These calculated values have been blurred a little, so none is exact.

The predicted top of the highest hop in which the guest moves for Ge migration by the vacancy mechanism in TaC (Fm-3m, rock-salt, on Ta's site, paired with a vacancy of Ta) (remark: The lowest form has the vacancy as far from the guest as the definition allows, so they may repel, and be kept together only by the definition), using approximate r2SCAN, is about 1.07 eV.
When MoSi3 deposited on amorphous ZrO2 (remark: a learned potential made the glass) is treated with approximate r2SCAN, the unrelaxed work of separation is 1.6 J/m².
What does approximate r²SCAN+rVV10 give for the work of separation of BeO(11-20) on a ZnTe(110) substrate? 0.41 J/m².
For Fm-3m NaH(100) on P3121 AlAsO4(01-12), we find the approximate r²SCAN+rVV10 with HSE06 band edges valence offset (film less substrate) to be about 2.17 eV.
[approximate HSE06] The metastable transition level above valence band (-1/-2) for a defect pair of zirconium replacing hafnium and barium replacing hafnium (ZrHf–BaHf) in monoclinic hafnium oxide is 1.9 eV.
Checked the approximate HSE06 with spin–orbit coupling electron barrier from the first layer into the second for the In0.25Al0.5Ga0.25N/AlGaN (68.75% Al) heterojunction, (0001) orientation, at the in-plane lattice constant of GaN and got about 1.02 eV.
With the approximate r2SCAN functional, the migration barrier (in all three dimensions) for indium interstitial migration in zinc telluride (ZnTe) (charge state +3) (remark: In r2SCAN a form with the displaced host atom further from the guest, or the host further rearranged, lies up to 0.9 eV below the lowest compact form) works out to about 0.27 eV.
The approximate HSE06 migration barrier (in all three dimensions) for Ga migration by the vacancy mechanism in InP (F-43m, zinc-blende, on In's site, paired with a vacancy of In, charge -3) is about 2.40 eV.
Property: vacancy formation energy; system: diffusion of aluminum-site gold via aluminum vacancies in aluminum (Al); approximate r2SCAN value: 1.09 eV.
At the approximate HSE06 level, the binding energy (positive if they attract) (between neutral defects) for a defect pair of titanium replacing indium and tin replacing indium (TiIn–SnIn) in cubic indium oxide is about -0.5 eV.
Within approximate HSE06, the transition level above valence band (-1/-2) for a defect pair of yttrium replacing zirconium and yttrium replacing zirconium (YZr–YZr) in zircon-type ZrSiO4 comes to about 0.74 eV.
For reference, the approximate r2SCAN lowest energy found relative to the nearest pair (charge 0, 4.4 Å apart) for a defect pair of vanadium replacing silicon and boron replacing carbon in 4H-silicon carbide is about 0.5 eV.
